Wherever a method is named below, the value is a machine-learned estimate of what it would give, not a calculation or measurement. Some random noise has been added.

As for O occupying one S site immediately neighbouring an extra Cu atom between lattice sites in bulk 2H-WS2, the pair stabilization energy (energy saved by combining two neutral defects into a neutral complex) with ML-predicted HSE06 comes out at 0.0 eV.
The pair binding energy (neutral charge states, negative if unbound) obtained with ML-predicted HSE06 for vanadium occupying one Si site next to the Mn_i defect in SiGe, ordered as zinc blende (the real alloy is random) is 1.46 eV.
In the case of one Fe atom in an interstitial position placed at the amorphous Al2Ti2O7-on-Si(001) interface (remark: an idealized interface; a learned potential made the glass), the bulk-to-interface transfer energy (dopant energy at the best interface site minus that in the semiconductor) from ML-predicted r2SCAN is 0.7 eV.
Question: For the nearest-neighbour pair of the Cr_In substitutional defect and the V_O defect in crystalline InGaZnO4, with Ga and Zn ordered in rows (remark: all defects neutral), what is the pair binding energy in ML-predicted HSE06? Answer: about -0.53 eV.
Going by ML-predicted r2SCAN, the best-site segregation energy for substitutional In on the Si site at the junction of TaV2 (relaxed from COD 1527465) and Si(110) (remark: an idealized interface) should be -1.7 eV.
As for an interface between Ti3Cu4 and Si(001) containing Bi occupying one Si site (remark: an idealized interface), the segregation energy (dopant energy at the best interface site minus that inside the semiconductor) with ML-predicted r2SCAN comes out at -1.4 eV.
This section concerns Ir(001) bonded to Ta2O5(110) (B-type pentoxide structure) with Ti at an areal density of 12.3 nm^-2 in between (remark: not checked against measurements), whose relaxed separation work in ML-predicted r2SCAN is 2.7 J/m².
For a defect pair in bixbyite In2O3 with a single F interstitial next to interstitial Nb, the ML-predicted HSE06 neutral binding energy (referenced to the two isolated neutral defects, positive if pairing is favoured) is 3.98 eV.
Evaluating the association energy (energy released on pairing, with all species neutral) for a single Pt interstitial in the first coordination shell of one Zr atom in an interstitial position in silicon with ML-predicted HSE06 gives 1.3 eV.
